A fitted model's guesses for known or invented materials (not first-principles results)

Within ML-r2SCAN, Cs16 O29 W7 (space group P1) is found to have an electronic contribution to the dielectric constant of 2.65.

Within ML-r2SCAN with HSE06 band edges, YRh on In2AsP(001) (remark: this method failed a lab check) is found to have an n-type Schottky barrier of -0.33 eV.